SbPSe₄ (C222₁) was studied in ML-r2SCAN+rVV10, where its valence band DOS mass equals 1.99 m0. Within ML-r2SCAN, SrAl₂As₂O₈F₂ (P2₁2₁2₁) is found to have a valence band DOS mass of 9.7 m0. Within ML-r2SCAN+U, the francium gallium iron fluoride FrGaFeF₆ (Imma) is found to have a valence band DOS mass of 26.6 m0. Within ML-r2SCAN+rVV10, the cesium sodium aluminum chloride CsNaAl₂Cl₈ (R3̄) is found to have a valence band DOS mass of 17.4 m0. InKAs₂O₇ (P1̄) was studied in ML-r2SCAN, where its valence band DOS mass equals 9.0 m0. the cesium rubidium iron chloride Cs₃RbFe₂Cl₈ (P3̄m1) was studied in ML-r2SCAN+U+rVV10, where its valence band DOS mass equals 16.6 m0. Within ML-r2SCAN+U, SrInFeSe4O12 (P-1) is found to have a valence band DOS mass of 9.5 m0. orthorhombic Eu₂SiO₄ was studied in ML-r2SCAN, where its valence band DOS mass equals 28.6 m0. Within ML-r2SCAN+rVV10, C₁₀H₈Cl₂O₂Mo (C2/c) is found to have a valence band DOS mass of 11.7 m0. Within ML-r2SCAN+rVV10, the potassium cadmium thallium chloride KCdTlCl₆ (P312) is found to have a valence band DOS mass of 16.2 m0. BaHf15O31 (P1) was studied in ML-r2SCAN, where its valence band DOS mass equals 5.5 m0. Ge₂SbO₆F₁₈ (C2/m) was studied in ML-r2SCAN+rVV10, where its valence band DOS mass equals 14.3 m0. Within ML-r2SCAN+rVV10, C22H12TiO8 (P-1) is found to have a valence band DOS mass of 8.8 m0. Tl₃Ge₂BiRhCl₁₃ (C2) was studied in ML-r2SCAN+rVV10, where its valence band DOS mass equals 4.6 m0. Within ML-r2SCAN, SnZrSi₂O₇ (C2) is found to have a valence band DOS mass of 4.1 m0. Within ML-r2SCAN, ThSr₂Si₄O₁₂ (Ccce) is found to have a valence band DOS mass of 6.7 m0. Within ML-r2SCAN+rVV10, the potassium sodium aluminum phosphide K₂NaAlP₂ (C2/c) is found to have a valence band DOS mass of 3.32 m0. the scandium gallium telluride ScGaTe₃ (P2₁/c) was studied in ML-r2SCAN+rVV10, where its valence band DOS mass equals 0.90 m0. the potassium lithium vanadium oxide K₃LiV₂O₇ (C2/m) was studied in ML-r2SCAN, where its valence band DOS mass equals 11.0 m0. Within ML-r2SCAN, LaPtPO6 (P312) is found to have a valence band DOS mass of 10.2 m0. the sodium cobalt platinum oxide NaCoPtO₄ (Imma) was studied in ML-r2SCAN+U, where its valence band DOS mass equals 7.6 m0. Within ML-r2SCAN, Na2Zr3Ag6W3O26 (C2) is found to have a valence band DOS mass of 6.5 m0. ZnCdPtO4 (Imma) was studied in ML-r2SCAN, where its valence band DOS mass equals 2.39 m0. the barium manganese fluoride BaMnF₆ (R3̄) was studied in ML-r2SCAN+U, where its valence band DOS mass equals 10.7 m0. the potassium technetium fluoride KTcF₅ (P3m1) was studied in ML-r2SCAN, where its valence band DOS mass equals 20.0 m0. BaMn(CO3)F2 (P63) was studied in ML-r2SCAN+U, where its valence band DOS mass equals 25.0 m0. SnMn₃ScY₂O₁₀ (Cc) was studied in ML-r2SCAN+U, where its valence band DOS mass equals 5.8 m0. Within ML-r2SCAN+rVV10, the scandium protactinium selenide ScPaSe₄ (C2/m) is found to have a valence band DOS mass of 1.16 m0. Within ML-r2SCAN+rVV10, C₂H₃PdO₂ (Cm) is found to have a valence band DOS mass of 5.4 m0. C₇H₁₄INO (P1̄) was studied in ML-r2SCAN+rVV10, where its valence band DOS mass equals 10.2 m0. Within ML-r2SCAN+rVV10, Ag₄I₃Cl (I4̄2m) is found to have a valence band DOS mass of 2.24 m0. Within ML-r2SCAN+rVV10, Fr3Rb3Mg2Br5F5 (I4/mcm) is found to have a valence band DOS mass of 8.0 m0.